compound & symmetry & method & remark & result \\
\hline
amorphous Al59La20Si15Ti6 oxide & - & an ML model of a learned potential & - & density 3.68 g/cm³ \\
titanium monosilicide/CdZnTe2(001) interface & - & ML-r2SCAN & - & interface energy 0.86 J/m² \\
Sr2Ge3O8 & P63mc & ML-r2SCAN & - & electron effective mass 0.38 electron masses \\
RhSn on GaN(0001) & - & ML-r2SCAN with HSE06 band edges & this method failed a lab check & electron barrier 0.83 eV \\